Estimates for ideal, clean interfaces

When Pt3Sn(111) on ZrO2(110) (polar orthorhombic hafnia structure) is calculated with surrogate r²SCAN+rVV10 (remark: this method failed a lab check: a work of adhesion's change between two substrates), the work of separation W<sub>sep</sub> is 1.47 J/m2.

When hexagonal ZrB<sub>2</sub> (10-11) deposited on orthorhombic Ir<sub>2</sub>Si (010) is calculated with surrogate r²SCAN+rVV10, the work of separation W<sub>sep</sub> is 4.23 J/m2.

We ran surrogate r²SCAN+rVV10 on P63/mcm Ta5N6(0001) on P-3c1 Mg4Nb2O9(0001) (remark: this method failed a lab check: work of separation) and found that its work of separation W<sub>sep</sub> is 3.94 J/m2.

We ran surrogate r²SCAN+rVV10 on cubic LaPd<sub>3</sub> (100) deposited on monoclinic Ba<sub>2</sub>Bi<sub>2</sub>O<sub>5</sub> (011) (remark: this method failed a lab check: work of separation) and found that its work of separation W<sub>sep</sub> is 1.3 J/m2.

When tetragonal Ti<sub>2</sub>N (110) deposited on cubic LaSn<sub>3</sub> (111) is calculated with surrogate r²SCAN+rVV10, the work of separation W<sub>sep</sub> is 2.9 J/m2.

When P4/nmm CuMnAs(001) on Pmn21 WTe2(001) is calculated with surrogate r²SCAN+rVV10, the work of separation W<sub>sep</sub> is 1.1 J/m2.

When orthorhombic ZrSi (111) deposited on orthorhombic GaO<sub>2</sub>H (100) is calculated with surrogate r²SCAN+rVV10 (remark: this method failed a lab check: work of separation), the work of separation W<sub>sep</sub> is 0.75 J/m2.

When cubic ZnSe (110) deposited on orthorhombic ZrGeTe<sub>4</sub> (010) is calculated with surrogate r²SCAN+rVV10, the work of separation W<sub>sep</sub> is 0.29 J/m2.

When cubic FeRh (100) deposited on hexagonal VB<sub>2</sub> (10-12) is calculated with surrogate r²SCAN+rVV10, the work of separation W<sub>sep</sub> is 5.28 J/m2.

When RuAl(110) on Na2O(111) (antifluorite structure) is calculated with surrogate r²SCAN+rVV10 (remark: this method failed a lab check: a work of adhesion's change between two substrates), the work of separation W<sub>sep</sub> is 0.59 J/m2.

We ran surrogate r²SCAN+rVV10 on orthorhombic Ti<sub>6</sub>Ge<sub>5</sub> (110) deposited on tetragonal CuBSe<sub>2</sub> (103) (remark: this method failed a lab check: work of separation) and found that its work of separation W<sub>sep</sub> is 2.07 J/m2.

We ran surrogate r²SCAN+rVV10 on orthorhombic CaTi<sub>2</sub>O<sub>4</sub> (001) deposited on bcc Mo (110) and found that its work of separation W<sub>sep</sub> is 2.38 J/m2.

When orthorhombic Pd<sub>3</sub>S (111) deposited on bcc W (100) is calculated with surrogate r²SCAN+rVV10, the work of separation W<sub>sep</sub> is 5.06 J/m2.

When Fd-3m LaNi2(100) on Fm-3m PbTe(100) is calculated with surrogate r²SCAN+rVV10 (remark: this method failed a lab check: work of separation), the work of separation W<sub>sep</sub> is 1.52 J/m2.

We ran surrogate r²SCAN+rVV10 on α-Ti<sub>2</sub>Se (010) deposited on cubic Na<sub>2</sub>S (111) (remark: this method failed a lab check: work of separation) and found that its work of separation W<sub>sep</sub> is 0.77 J/m2.

We ran surrogate r²SCAN+rVV10 on Fm-3m TiN(100) on I-42d MgSiAs2(101) (remark: this method failed a lab check: work of separation) and found that its work of separation W<sub>sep</sub> is 0.99 J/m2.